Within ML-r2SCAN+rVV10, the (31-1) surface of AgAl2O4 (P2/m) is found to have a γ_surf of 1.11 J/m2. HfSi3N4F4 (P21) was studied in ML-r2SCAN and r2SCAN+rVV10, where its static ε_r equals 7.4.